# Estimates from a network trained on simulations

ML-DFT-r2SCAN predicts that monoclinic Al7Ga9O24 (Pm) has a ΔE_f of -2.61 eV atom⁻¹.

ML-r2SCAN+rVV10 gives monoclinic TiAg2Se3 (C2/c) an average electron effective mass of 1.14 m_0.